Learned estimates of DFT results

the NiSi2(111)/1L-PdS2 contact was studied in ML-r2SCAN+rVV10, where its energy per unit area to separate the interface into unrelaxed slabs equals 1.06 J m⁻². Within ML-DFT (PBEsol), the (111) surface of V3Pb3C [Fd-3m] is found to have a specific surface energy of 0.54 J m⁻². Within ML-DFT (r2SCAN), triclinic Ba2Zr12TaVZn2 [No. 1] is found to have an estimated E_gap of 0.00 eV. Within ML-DFT (r2SCAN), a dilute Ni solute in Ta [Im-3m] is found to have a solution energy relative to the elemental solute of 0.19 eV.